Surrogate-model predictions for known or invented materials.

formula & space group & theory & K/μ \\
\hline
Ca$_3$Cr$_3$(PO$_4$)$_4$ & P-1, #2 & ML-r2SCAN+U & 1.98 \\
Sr$_2$Ni$_3$PdSb$_4$ & P-4m2, #115 & ML-r²SCAN & 2.75 \\
La$_3$CoIn & Immm, #71 & ML-r²SCAN & 2.60 \\
LaMnAlO$_5$ & C2/c, #15 & ML-r2SCAN+U & 2.24 \\